compound & symmetry & method & result \\
\hline
UAl$_{2}$Fe$_{3}$Co & #65 & ML-r²SCAN & resistivity times mean free path along best axis 13.7 ×10⁻¹⁶ Ω m² \\
K$_{5}$Co$_{8}$S$_{10}$ & #1 & ML-HSE06 & refractive index 2.41 \\
SrLi$_{4}$Pd$_{5}$ & #123 & ML-r²SCAN & reflectance (650 nm) 60.2 % \\
AcVTeO$_{6}$ & #163 & ML-r²SCAN & electron mass (in the ab plane) 9.4 m_e \\